Estimates, from a fitted model

For each compound: ML-estimated Debye temperature [K]; ML-estimated melting point [K]
TaPt5, 264 2032
Re3Ge [Pm-3n], 294 2157
SrGa2Pd2 [I4/mmm], 223 1247
Ti0.3Fe2.7, 433 1588
SrZn2SnS2O2, 276 1254
Rh2CuAs3, 294 1132
YbAl3Au, 303 1446
CdSe3B, 193 976
ErSiPd, 294 1881
Gd4YFe, 190 1167
TaReP, 315 2397
P0.6Sb0.4, 261 914
Nb5Ge2.7Sb0.3, 403 2260
YCu2Bi2S2O4, 259 1276
Pr3Cu6Sb5, 251 1415
Na2CeP2, 311 1357